Surrogate-model predictions

1. bixbyite Sc2O3, interstitial calcium diffusion, +2 charge state: ML-estimated hybrid DFT (HSE06) migration barrier 1.8 eV
2. ordered zincblende GaInAs2, interstitial lithium diffusion, +1 charge state: estimated DFT (r2SCAN) migration barrier 0.49 eV